compound	symmetry	system	method	remark	ionisation energy [eV]
C10H12CuN4O4	P21/c	(010) surface, from the bulk band edges	ML-r2SCAN+rVV10	-	5.26
CrFe2O8Ti2	Pc, #7	(0 1 0) facet, from the bulk band edges	ML-DFT-HSE06	-	5.57
AlCs3O3	P2_1/c, #14	(0 1 0) facet, from the bulk band edges	ML-DFT-HSE06	-	3.08
Nd2O5Pd2	P4_2/m, #84	(1 0 0) facet, from the bulk band edges	ML-DFT-HSE06	4f levels left out	5.38
Ca3AsI3	R-3	(01-12) surface, from the bulk band edges	ML-r2SCAN+rVV10	-	4.89
CaCdHf2O6	Pmc21	(011) surface, from the bulk band edges	ML-DFT-r2SCAN	-	6.19
Ge2N2O	Pmma, #51	(1 0 0) facet, from the bulk band edges	ML-DFT-HSE06	-	8.47
K3Os(ReO2)(CN)4·H2O	P-1, #2	(1 0 0) facet, from the bulk band edges	ML-DFT-HSE06	-	5.35
Ca2MnO6U	P2_1/c, #14	(0 1 0) facet, from the bulk band edges	ML-DFT-HSE06	-	5.66
O26Rb2Se8Sn	P-1, #2	(1 0 0) facet, from the bulk band edges	ML-DFT-r2SCAN	-	8.40
Ca3Zn3Sb5I4F15	P-1	(111) surface, from the bulk band edges	ML-DFT-HSE06	-	5.23
AsMgS3	Pnma, #62	(0 0 1) facet, from the bulk band edges	ML-DFT-HSE06	-	6.58
MoO6Sr2Ta	Fm-3m, #225	(2 1 0) facet, from the bulk band edges	ML-r2SCAN+U	-	3.36
Cu2SnO4	Ama2	(100) surface, from the bulk band edges	ML-DFT-r2SCAN	-	5.97
O4Zn2Zr	Fd-3m, #227	(1 1 1) facet, from the bulk band edges	ML-DFT-r2SCAN	-	5.53
β-C2O4Zn	-	(0 0 1) facet, from the bulk band edges	ML-DFT-r2SCAN	-	8.03
CsLaNb2O7	Pmc21	(012) surface, from the bulk band edges	ML-DFT-r2SCAN	-	6.07
Cd2Cu2O5	C2/c, #15	(1 1 -3) facet, from the bulk band edges	ML-DFT-HSE06	-	7.02
ScAs3S6	P21/m	(100) surface, from the bulk band edges	ML-r2SCAN+rVV10	-	5.17
GaKO8Ti3	P2/m, #10	(1 0 2) facet, from the bulk band edges	ML-DFT-r2SCAN	-	6.80
Ta4Si3O16	I-43m	(100) surface, from the bulk band edges	ML-DFT-HSE06	-	9.77
SnTe6Ti	C2/m, #12	(0 0 1) facet, from the bulk band edges	ML-DFT-r2SCAN	-	4.79
MoO4Sr	I4_1/a, #88	(1 0 1) facet, from the bulk band edges	ML-DFT-r2SCAN	-	6.19
As2BaGeO8	C2/m, #12	(1 1 -2) facet, from the bulk band edges	ML-DFT-HSE06	-	9.02
F6LuNd	P321, #150	(10-10) facet, from the bulk band edges	ML-DFT-r2SCAN	4f levels left out	9.41
AuBaSe3Y	P-1, #2	(0 1 1) facet, from the bulk band edges	ML-r2SCAN+rVV10	-	5.22
Tl2LiLa(NaO3)2	P21/c	(001) surface, from the bulk band edges	ML-DFT-HSE06	-	5.44
AgBaLaS3	Cmcm, #63	(0 0 1) facet, from the bulk band edges	ML-r2SCAN+rVV10	-	5.02
AgInSeTe	Cc, #9	(0 1 1) facet, from the bulk band edges	ML-DFT-HSE06	-	5.64
Nb2O8PbRb2	R-3m, #166	(10-11) facet, from the bulk band edges	ML-DFT-HSE06	-	6.91
layered perovskite Nb2O7Sr2	Cmc2_1, #36	(1 1 0) facet, from the bulk band edges	ML-DFT-r2SCAN	-	6.16
CaCsInS3	C2/c, #15	(1 0 -1) facet, from the bulk band edges	ML-r2SCAN+rVV10	-	5.17